Machine-learning estimates, not calculations

Crystal & Theory & Remark & W_sep [J/m²] \\
\hline
orthorhombic SrY2O4(001) on top of InSe(0001) [P-6m2] & ML-estimated r2SCAN+rVV10 & - & 0.42 \\
tetragonal Ti5Se4(110) on top of tetragonal Ti2N(111) & ML-estimated r2SCAN+rVV10 & - & 2.06 \\
cubic Pd(111) on top of hexagonal WC(10-10) & ML-estimated r2SCAN+rVV10 & - & 4.35 \\
P63/mmc NiSb(10-11) on Pm-3m LuMg(110) & ML-estimated r2SCAN+rVV10 & - & 3.03 \\
tetragonal RuO2(100) on top of hexagonal BaAgP(0001) & ML-estimated r2SCAN+rVV10 & this method failed a lab check: work of separation & 1.38 \\
cubic LuMg(100) on top of hexagonal NiSb(10-11) & ML-estimated r2SCAN+rVV10 & - & 3.57 \\
Fm-3m Pb(100) on I-42m Cu2CdGeTe4(001) & ML-estimated r2SCAN+rVV10 & this method failed a lab check: work of separation & 0.59 \\
cubic VN(100) on top of cubic Ta(110) & ML-estimated r2SCAN+rVV10 & - & 3.67 \\
orthorhombic Cr3C2(100) on top of cubic TaIr3(100) & ML-estimated r2SCAN+rVV10 & - & 5.86 \\
monoclinic MnPS3(001) on top of orthorhombic TcP3(100) & ML-estimated r2SCAN+rVV10 & - & 0.34 \\
monoclinic Gd3BiO3(001) on top of cubic MgO(100) & ML-estimated r2SCAN+rVV10 & - & 0.59 \\
tetragonal PdHg(101) on top of tetragonal Hf3Si2(110) & ML-estimated r2SCAN+rVV10 & - & 3.54 \\
tetragonal NbPd3(112) on top of trigonal Ta2N(10-10) & ML-estimated r2SCAN+rVV10 & - & 4.43 \\
cubic TmTl(110) on top of W(110) [Im-3m] & ML-estimated r2SCAN+rVV10 & - & 3.18 \\
Fm-3m PtIn2(110) on Pnma Sr2Ge(100) & ML-estimated r2SCAN+rVV10 & this method failed a lab check: work of separation & 1.3 \\
cubic Pb(110) on top of rhombohedral RbIO3(11-20) & ML-estimated r2SCAN+rVV10 & this method failed a lab check: work of separation & 0.38 \\